# Output of a DFT surrogate for known or invented materials

Within ML-HSE06, the (111) face of Ca2PbO4 (calcium orthoplumbate) in Pbca (from the bulk band edges) is found to have an IP of 6.4 eV.

Within ML-HSE06, CaGe2F6 (011) in P-1 (from the bulk band edges) is found to have an IP of 7.2 eV.

The (001) face of calcium tin fluoride (CaSnF6) in P-1 (from the bulk band edges) was studied in ML-r²SCAN+U, where its IP equals 10.6 eV.

LaGdCuTiO6 (011) in P1 (from the bulk band edges) was studied in ML-HSE06, where its IP equals 6.3 eV.

The (100) face of calcium cadmium manganese fluoride (CaCdMnF6) in P4_2nm (from the bulk band edges) was studied in ML-HSE06, where its IP equals 7.7 eV.

Ba2B2S5 (100) in P2_1/c (from the bulk band edges) was studied in ML-HSE06, where its IP equals 5.5 eV.

Within ML-r²SCAN+U, perovskite TbVO3 (100) in Pnma (from the bulk band edges) (remark: 4f levels left out) is found to have an IP of 4.3 eV.

Cs2Ca2TeO6 (001) in C2/m (from the bulk band edges) was studied in ML-r²SCAN, where its IP equals 2.4 eV.

Ca2GeSe4 (100) in Pnma (from the bulk band edges) was studied in ML-HSE06, where its IP equals 6.8 eV.

Within ML-HSE06, the (110) face of ZnSnSb2 (zinc tin antimonide) in I-42d (from the bulk band edges) is found to have an IP of 4.8 eV.

sodalite-type tetracalcium trialuminate (110) (from the bulk band edges) was studied in ML-r²SCAN, where its IP equals 5.9 eV.

Within ML-r²SCAN, ordered Ga0.75Al0.25P (100) in P-43m (from the bulk band edges) is found to have an IP of 5.2 eV.

The (10-10) face of sodium phosphide (Na3P4) in R-3c (from the bulk band edges) was studied in ML-r²SCAN, where its IP equals 3.5 eV.

The (331) face of cesium magnesium niobium oxide (CsMgNbO4) in F-43m (from the bulk band edges) was studied in ML-HSE06, where its IP equals 7.6 eV.

Within ML-HSE06, the (10-1) surface of Ba9Si4Ge2P12 in P21/c (from the bulk band edges) is found to have an IP of 3.1 eV.

InPtSbO6 (0001) in P-31c (from the bulk band edges) was studied in ML-HSE06, where its IP equals 8.1 eV.

Within ML-r²SCAN+rVV10, the (20-23) face of barium magnesium hydride (Ba2MgH6) in P6_3mc (from the bulk band edges) is found to have an IP of 5.0 eV.

The (211) face of yttrium molybdenum boride (YMoB4) in Pbam (from the bulk band edges) was studied in ML-HSE06, where its IP equals 4.3 eV.

Ba4MgSi2N6 (011) in Fddd (from the bulk band edges) was studied in ML-HSE06, where its IP equals 2.2 eV.

The (11-20) face of potassium strontium chloride (K4SrCl6) in R-3c (from the bulk band edges) was studied in ML-HSE06, where its IP equals 7.1 eV.

Within ML-HSE06, the (010) face of rubidium erbium chloride (RbErCl4) in P2/c (from the bulk band edges) (remark: 4f levels left out) is found to have an IP of 7.8 eV.

Within ML-r²SCAN+rVV10, the (110) surface of CaS in Fm-3m (from the bulk band edges) is found to have an IP of 5.1 eV.

Within ML-r²SCAN+rVV10, the (01-11) surface of LiCuSb2Te4 in R3m (from the bulk band edges) is found to have an IP of 4.7 eV.

Within ML-HSE06, AlSO4Cl (010) in P2_1/c (from the bulk band edges) is found to have an IP of 9.7 eV.